Machine-learning estimates, not calculations

I4/mcm Ir3Si(001) on P63mc AlN(11-20) | ML-estimated r2SCAN+rVV10 (remark: this method failed a lab check: work of separation) | work of separation 3.13 J/m²
SiO$_{2}$(0001) (quartz structure) covered by La(111) | ML-estimated r2SCAN+rVV10 (remark: this method failed a lab check: a work of adhesion's change between two substrates) | work of separation 0.39 J/m²
R-3m KErTe2(0001) on P-3m1 AgScSe2(10-10) | ML-estimated r2SCAN+rVV10 | work of separation 0.3 J/m²
rhombohedral Ni$_{3}$C(01-12)/tetragonal In(110) interface | ML-estimated r2SCAN+rVV10 | work of separation 2.98 J/m²
hexagonal LaGa$_{2}$(10-11)/cubic SrTiO$_{3}$(100) interface | ML-estimated r2SCAN+rVV10 (remark: this method failed a lab check: work of separation) | work of separation 1.52 J/m²
PdSi(111) (MnP type) covered by Ga(010) | ML-estimated r2SCAN+rVV10 (remark: this method has passed no lab check, and failed one on pairs that react) | work of separation 2.01 J/m²
LiF(110) (rock salt type) covered by Ca(001) | ML-estimated r2SCAN+rVV10 (remark: this method failed a lab check: a work of adhesion's change between two substrates) | work of separation 0.58 J/m²
Pm-3m VTc(111) on Fm-3m HfB12(100) | ML-estimated r2SCAN+rVV10 | work of separation 5.21 J/m²
cubic Li$_{3}$NbO$_{4}$(110)/cubic CuI(110) interface | ML-estimated r2SCAN+rVV10 | work of separation 0.45 J/m²
Pm-3m NbRh3(100) on I4/mcm Ta2B(001) | ML-estimated r2SCAN+rVV10 | work of separation 5.41 J/m²
cubic Li(110)/orthorhombic Ca$_{3}$SiO(001) interface | ML-estimated r2SCAN+rVV10 (remark: this method failed a lab check: work of separation) | work of separation 0.81 J/m²
I-4 Ni3P(100) on Im-3m W(100) | ML-estimated r2SCAN+rVV10 | work of separation 5.55 J/m²
MoB$_{2}$(10−14) (rhombohedral MoB$_{2}$ type) covered by Ce(001) | ML-estimated r2SCAN+rVV10 (remark: this method has passed no lab check, and failed one on pairs that react) | work of separation 3.44 J/m²
hexagonal TaB$_{2}$(10-11)/hexagonal LaZn$_{5}$(10-10) interface | ML-estimated r2SCAN+rVV10 | work of separation 2.52 J/m²
orthorhombic BaAg$_{2}$(011)/hexagonal VP(10-10) interface | ML-estimated r2SCAN+rVV10 | work of separation 1.27 J/m²
Cmcm YSi(001) on Fdd2 Sr3As4(010) | ML-estimated r2SCAN+rVV10 (remark: this method failed a lab check: work of separation) | work of separation 1.03 J/m²